Calculated results with some random noise added

Formula	Symmetry	Case	Theory	Remark	Result
HfO2	Pca21	Al_Hf-Ta_Hf pair	approximate HSE06	some electrons of Al_Hf–Ta_Hf(-4) may be the host's own; Al_Hf–Ta_Hf(-4) may not be converged; some electrons of Al_Hf–Ta_Hf(-5) may be the host's own; Al_Hf–Ta_Hf(-5) may not be converged	-4/-5 level, VBM-referenced 6 eV
alpha-quartz SiO2	P3221	one Li atom in an interstitial position paired with N on the O sublattice at nearest-neighbour distance	approximate HSE06	-	transition level above valence band (+1/0) 2.22 eV